Machine-learning estimates, not calculations

formula; symmetry; system; method; result
zircon-type ZrSiO₄; -; In_Si-Y_Si complex; estimated HSE06; pairing energy for neutral pair from neutral constituents (positive = bound) 0.41 eV
rutile GeO2; P42/mnm; Sc on Ge's site next to Ti on Ge's site; ML-HSE06; pairing energy for (Sc_Ge–Ti_Ge)⁻ formed from Sc_Ge⁻ + Ti_Ge⁰ (positive = bound) 0.12 eV
cubic boron arsenide; F4̄3m, cubic; Fᵢ-Hᵢ complex; estimated HSE06; pairing energy for (Fᵢ–Hᵢ)⁻ formed from Fᵢ⁻ + Hᵢ⁰ (positive = bound) 0.58 eV
magnesia (MgO); Fm3̄m, cubic; Ca_Mg-Cl_O complex; ML-HSE06; pairing energy for (Ca_Mg–Cl_O)⁺ formed from Ca_Mg⁰ + Cl_O⁺ (positive = bound) 0.02 eV
ferroelectric orthorhombic hafnium dioxide; -; Ag_Hf-Nb_Hf complex; ML-HSE06; pairing energy for (Ag_Hf–Nb_Hf)²⁻ formed from Ag_Hf³⁻ + Nb_Hf⁺ (positive = bound) 0.82 eV
disilicon dinitride oxide (Si₂N₂O); Cmc2₁, orthorhombic; Zn_Si-Coᵢ complex; surrogate HSE06; pairing energy for (Zn_Si–Coᵢ)⁰ formed from Zn_Si⁻ + Coᵢ⁺ (positive = bound) 2.44 eV
zinc blende gallium(III) arsenide; F4̄3m, cubic; C_Ga-P_As complex; ML-estimated HSE06; pairing energy for (C_Ga–P_As)⁻ formed from C_Ga⁻ + P_As⁰ (positive = bound) 0.45 eV
tetragonal SrTiO3; I4/mcm; Hf on Ti's site next to Na on Sr's site; ML-HSE06; pairing energy for Fermi level at the host's own trapped hole's level (positive = bound) 0.04 eV
IGZO (InGaZnO₄); P2/m, monoclinic; P_In-Oᵢ complex, chemically ordered alloy; estimated HSE06; pairing energy for Fermi energy at the valence band edge (positive = bound) -0.29 eV
θ-aluminium oxide; -; Se_O-Cuᵢ complex; ML-HSE06; pairing energy for neutral pair from neutral constituents (positive = bound) 0.66 eV
wurtzite aluminum nitride; -; Mn_Al-Si_Al complex; ML-HSE06; pairing energy for (Mn_Al–Si_Al)⁺ formed from Mn_Al⁰ + Si_Al⁺ (positive = bound) 0.13 eV
wurtzite gallium(III) nitride; P6₃mc, hexagonal; pair made of a Be atom occupying a Ga lattice site and an interstitial vanadium atom; ML-predicted HSE06; pairing energy for (Be_Ga–vanadiumᵢ)⁰ formed from Be_Ga⁻ + vanadiumᵢ⁺ (positive = bound) 1.48 eV
bixbyite In2O3; Ia-3; interstitial C next to interstitial Cr; ML-estimated HSE06; pairing energy for (Cᵢ–Crᵢ)⁰ formed from Cᵢ⁰ + Crᵢ⁰ (positive = bound) 1.47 eV
rhombohedral lanthanum aluminum oxide; R3̄c, rhombohedral; Li_Al-Si_O complex; ML-HSE06; pairing energy for Fermi energy at the valence band edge (positive = bound) 2.73 eV
diamond cubic Si; Fd-3m; N on Si's site next to interstitial Cr; estimated HSE06; pairing energy for neutral pair from neutral constituents (positive = bound) 2.1 eV
zinc-blende InP; F-43m; B on In's site next to a vacancy of In; ML-HSE06; pairing energy for (B_In–V_In)⁻ formed from B_In⁰ + V_In⁻ (positive = bound) 0.2 eV